Machine-learning estimates, not calculations

ML-estimated r²SCAN+rVV10 predicts that a film of W (110) on orthorhombic perovskite-structured LaGaO3 (010) (remark: this method failed a lab check: a work of adhesion's change between two substrates) has a W_sep of 2.88 J/m². ML-estimated r²SCAN+rVV10 gives Au (111) [Fm-3m] on CuAl2 (211) [I4/mcm] a W_sep of 2.56 J/m². ML-estimated r²SCAN+rVV10 predicts that FeP2 (001) [Pnnm] on Sr2Sn (100) [Pnma] has a W_sep of 1.76 J/m². ML-estimated r²SCAN+rVV10 gives RuO2 (101) [P42/mnm] on SiSe2 (110) [Ibam] (remark: this method failed a lab check: work of separation) a W_sep of 0.26 J/m². ML-estimated r²SCAN+rVV10 gives In (001) [I4/mmm] on Al2O3 (01-12) [R-3c] (remark: this method failed a lab check: work of separation) a W_sep of 0.54 J/m². ML-estimated r²SCAN+rVV10 gives Ir (100) [Fm-3m] on CuGaSe2 (110) [I-42d] (remark: this method failed a lab check: work of separation) a W_sep of 2.72 J/m². ML-estimated r²SCAN+rVV10 predicts that I4/mcm Ba3SiO5(112) on I-42m Cu2ZnGeS4(110) has a W_sep of 0.89 J/m². ML-estimated r²SCAN+rVV10 gives a film of Sn (100) on rutile-structured RuO2 (110) (remark: this method has passed no lab check, and failed one on pairs that react) a W_sep of 1.68 J/m².